Surrogate-model predictions

rhombohedral PdCoO2(0001) covered by tetragonal TiAl3(112) was studied in surrogate r²SCAN+rVV10, where its ideal work of separation equals 5.9 J/m2.

hexagonal Ti2InN(0001) covered by monoclinic Nb6C5(11-1) was studied in surrogate r²SCAN+rVV10, where its ideal work of separation equals 4.2 J/m2.

the Ti(0001)–β-silicon nitride-structured Si3N4(0001) interface was studied in surrogate r²SCAN+rVV10 (remark: this method failed its lab check), where its ideal work of separation equals 4.5 J/m2.

α-NaFeO2-type KBiS2(11-20) covered by tetragonal TaAs(101) was studied in surrogate r²SCAN+rVV10 (remark: this method failed a lab check: work of separation), where its ideal work of separation equals 1 J/m2.

rhombohedral Sr2NI(0001) covered by rhombohedral Y2C(0001) was studied in surrogate r²SCAN+rVV10 (remark: this method failed a lab check: work of separation), where its ideal work of separation equals 0.5 J/m2.

Within surrogate r²SCAN+rVV10, P213 ZrOS(100) on Pnma SrHfO3(101) is found to have an ideal work of separation of 2.3 J/m2.

Within surrogate r²SCAN+rVV10, tetragonal CoPt(001) covered by cubic HoTl(110) is found to have an ideal work of separation of 3.8 J/m2.

cubic Pd13Te3(100) covered by orthorhombic CrB(010) was studied in surrogate r²SCAN+rVV10, where its ideal work of separation equals 3.9 J/m2.

Within surrogate r²SCAN+rVV10, I-42d CuPN2(101) on R-3m CuInO2(01-12) is found to have an ideal work of separation of 1.1 J/m2.

Within surrogate r²SCAN+rVV10, Fm-3m ZrB12(100) on Pm-3m TbMg(110) is found to have an ideal work of separation of 3.2 J/m2.

Within surrogate r²SCAN+rVV10, cubic LaPd3(111) covered by cubic TbHg(111) is found to have an ideal work of separation of 2.4 J/m2.

Within surrogate r²SCAN+rVV10, tetragonal KAlF4(001) covered by cubic YN(100) is found to have an ideal work of separation of 0.4 J/m2.